Estimates, from a fitted model

# ML-estimated static dielectric constant; ML-estimated forbidden gap [eV]; ML-estimated modulus of compression [GPa]; ML-estimated highest phonon frequency [cm-1]; ML-estimated thermal conductivity [W/(cm K)]
Zn2Ge: 21.8, 0.71, 71, 188, 0.214
CaHClS: 6.9, 5.19, 22, 2273, 0.0320
YbTaTiSe6: 35.3, 0.33, 42, 278, 0.0150
CaBi6Ge3Al6H2O26: 25.6, 3.51, 100, 1282, 0.0163
Sr3LaSb3O12 (R-3): 14.9, 4.20, 140, 765, 0.0178
RbSb2PO8: 9.5, 3.85, 65, 1111, 0.0339
RbTi2BiO6: 94, 3.26, 90, 810, 0.0159
Rb2SnF6 (P-3m1): 6.4, 7.66, 24, 565, 0.0232
PbGeMnO6: 21.2, 1.91, 180, 719, 0.0476
RbVZnO4: 7.4, 3.50, 35, 919, 0.0177
SrTi0.58Hf0.42O3: 73, 3.39, 160, 806, 0.0493
Sr2MgOs2O7: 19.7, 0.23, 170, 736, 0.0257
GdInS2O: 20.0, 2.21, 90, 515, 0.0200
Na0.5Ag1.5MoO4: 9.0, 3.23, 65, 872, 0.0088
BaGa2(As2O7)2: 8.6, 4.27, 69, 968, 0.0310
BeLaSiO4(OH): 10.9, 7.03, 120, 1789, 0.0336
PbMnWO6: 36.1, 2.10, 90, 829, 0.0194
SrPbN2: 21.7, 0.98, 90, 582, 0.062
Fe2Mn9O12 (Pm-3): 19.2, 2.07, 140, 501, 0.0482
Fe0.7Co0.3N: 19.1, 0.62, 190, 668, 0.208
La3SmZrTa2O13: 27.5, 4.27, 140, 834, 0.0113
GdGaS3: 15.5, 2.63, 68, 384, 0.0135
BaLi4Ir2O7: 16.6, 0.40, 90, 720, 0.0247
GdBr3O9: 8.4, 5.09, 40, 870, 0.0161